Estimated by a model fitted to DFT

| Formula | Space group | Case | Theory | Result |
|---|---|---|---|---|
| monoclinic HfO2 | P21/c | substitutional N on the O sublattice beside a Fe_Hf substitution | surrogate HSE06 | binding energy (positive if they attract) (between neutral defects) 1.63 eV |
| alpha-Al2O3 | R-3c | 1NN complex of one C atom in an interstitial position with one Nb atom in place of a host Al atom | ML-predicted HSE06 | binding energy, neutral complex from neutral partners 2.44 eV |
| wurtzite GaN | - | vanadium at an interstitial site complexed with a zirconium-for-gallium substitution | ML-predicted DFT-HSE06 | binding energy for neutral pair from neutral constituents (positive means attraction) 0.63 eV |
| β-Ga2O3 | - | Ca on Ga's site next to Ta on Ga's site | surrogate HSE06 | complex binding energy with E_F at the host's own trapped hole's level 0.29 eV |